Calculated results with some random noise added

formula  space group  system  functional  remark  result
zircon-type ZrSiO₄  -  N_O–F_O  approximate HSE06  the host may rearrange around F_O–N_O(-2); the host may rearrange around F_O(-1)  binding energy (positive if they attract) (F_O(-1) + N_O(-1) → F_O–N_O(-2)) -0.45 eV
monoclinic hafnium oxide  P2₁/c, No. 14  Ti_Hf–Lu_Hf  approximate HSE06  -  binding energy (positive if they attract) (Lu_Hf(+1) + Ti_Hf(+1) → Lu_Hf–Ti_Hf(+2)) 0.43 eV